Q: What does ML-r²SCAN+rVV10 give for a-Se$_{0.41}$As$_{0.34}$Ge$_{0.14}$S$_{0.11}$ (remark: a learned potential made the glass)?
A: The density is 4.15 g/cm³.